monoclinic MgN2I2 in C2/m, no. 12; ML-r²SCAN+rVV10; predicted band gap: 4.26 eV